Values estimated by a neural network for materials that may not exist (not simulated directly):

According to ML-DFT (r2SCAN), RuWO5 [P-1] has a resistivity ρ at 300 K of 40 micro-ohm cm.
At the ML-DFT (r2SCAN) level, TiTaB4 [I-4m2, #119] shows a resistivity ρ at 300 K of 8 micro-ohm cm.